| formula | space group | functional | splitting of the top two valence bands [eV] |
|---|---|---|---|
| C$_{9}$H$_{9}$N$_{3}$O$_{5}$ | P2$_{1}$ | ML-r²SCAN+rVV10 | 0.001 |